crystal	symmetry	system	functional	remark	result
single-layer HfSe$_2$/Sc(0001) interface	-	-	ML-r2SCAN+rVV10	-	unrelaxed work of separation 2.1 J/m²
(001) tetragonal intermetallic Ni$_2$Ag$_3$Pt$_5$ surface	P4/mmm, #123	-	ML-DFT (r2SCAN)	-	work function 4.4 eV
hexagonal Y$_5$Mg$_3$Ta$_2$Ag$_2$Pd$_3$	P-62m, #189	neutral Y vacancy, Y-rich	ML-DFT (r2SCAN)	-	formation energy 2.8 eV
orthorhombic palladium bismuth phosphide Pd$_2$BiP	Pbcm, #57	-	ML-DFT (r2SCAN)	-	plasma frequency 4.7 eV
Ge(111)/Nb$_3$Sn interface	-	-	ML-r2SCAN with HSE06 band edges	this method failed a lab check	electron barrier 0.5 eV
hexagonal yttrium scandium oxide YScO$_3$	P6$_3$cm, #185	Cu interstitial, in the growth environment that most promotes this defect	ML-r2SCAN with HSE06 band edges	further charges may be stable	formation energy with Fermi level in mid gap 2.2 eV
monoclinic uranium vanadium chloride U$_2$VCl$_6$	C2/m, #12	-	ML-r2SCAN+U+rVV10	-	mean electron effective mass 3 electron masses
amorphous hafnium-selenium-sulfur (34 at.% Hf, 28 at.% Se and 38 at.% S)	-	-	ML-r2SCAN+rVV10	a learned potential made the glass	density 7.6 g/cm³
rhombohedral palladium oxide Pd$_2$O$_3$	R-3m, #166	-	ML-r2SCAN+rVV10	-	shear modulus 42 GPa
Ca(111) in contact with ThO$_2$(110)	-	-	ML-r2SCAN+rVV10 with HSE06 band edges	-	electron barrier 1.5 eV
rhombohedral Bi$_6$TeO$_{12}$	R-3, #148	-	ML-r2SCAN+rVV10	-	predicted band gap 2.8 eV
Cu(111) in contact with LaOCl(001)	-	-	ML-r2SCAN+rVV10	this method failed a lab check	work of separation 0.4 J/m²
ScW4N6	C2/m	(10-1) surface	ML-DFT (r2SCAN)	-	work function 4.1 eV
tetragonal yttrium niobium germanide YNb$_2$Ge$_2$	I4/mmm, #139	-	ML-DFT (r2SCAN)	-	shear modulus 58 GPa
HfBBiO5	P31	-	ML-DFT (r2SCAN)	-	electronic permittivity 4.7
tetragonal TiGeO$_4$	I4$_1$/amd, #141	-	ML-DFT (r2SCAN)	-	mean linear thermal expansion at 300 K 6 ppm/K